A fitted model's guesses for known or invented materials (not simulated directly):

Task: estimate the ML-r²SCAN+U result for CaO10Se2V2 (Fdd2, #43) (at 300 K).
Answer: isotopically pure lattice thermal conductivity 2.08 W/(m K)

Task: estimate the ML-r2SCAN meta-GGA result for InNaO7P2 (P21/c, #14) (at 300 K).
Answer: isotopically pure lattice thermal conductivity 1.43 W/(m K)

Q: What does ML-r²SCAN+rVV10 give for Ga2O7Sb2Sr (R32, #155) (at 300 K)?
A: The isotopically pure lattice thermal conductivity is 2.64 W/(m K).

Q: What does ML-r²SCAN+rVV10 give for Al4Se5Te5 (R-3, #148)?
A: The mean lattice thermal conductivity with one isotope of each element at 300 K by the Boltzmann equation in r2SCAN is 1.65 W/(m K).

Task: estimate the ML-r²SCAN+rVV10 result for YZr3ScS9 (R-3m) (temperature: 300).
Answer: mean lattice thermal conductivity with one isotope of each element at 300 K by the Boltzmann equation in r2SCAN 4.5 W/(m K)

Task: estimate the ML-r2SCAN meta-GGA result for AgLa3Se7Sn (P63, #173).
Answer: mean lattice thermal conductivity with one isotope of each element at 300 K by the Boltzmann equation in r2SCAN 1.11 W/(m K)

Q: What does ML-r²SCAN+rVV10 give for Rb3LiBi3AuSe7 (Pnma) (temperature: 300)?
A: The mean lattice thermal conductivity with one isotope of each element at 300 K by the Boltzmann equation in r2SCAN is 0.48 W/(m K).

Task: estimate the ML-r2SCAN meta-GGA result for Ga5La5O18Sc2 (P1, #1) (temperature: 300).
Answer: mean lattice thermal conductivity with one isotope of each element at 300 K by the Boltzmann equation in r2SCAN 3.3 W/(m K)

Q: What does ML-r²SCAN+rVV10 give for AsS3Sb3Te3 (P1, #1) (temperature: 300)?
A: The mean lattice thermal conductivity with one isotope of each element at 300 K by the Boltzmann equation in r2SCAN is 1.03 W/(m K).

Task: estimate the ML-r²SCAN+rVV10 result for CaCd3Mg2Se6 (Pmc21, #26) (temperature: 300).
Answer: mean lattice thermal conductivity with one isotope of each element at 300 K by the Boltzmann equation in r2SCAN 2.39 W/(m K)

Task: estimate the ML-r2SCAN meta-GGA result for GdO4RbTi (Pnma, #62) (at 300 K).
Answer: isotopically pure lattice thermal conductivity 2.79 W/(m K)

Task: estimate the ML-r2SCAN meta-GGA result for Sr2WO4(O2) (Cm).
Answer: mean lattice thermal conductivity with one isotope of each element at 300 K by the Boltzmann equation in r2SCAN 1.52 W/(m K)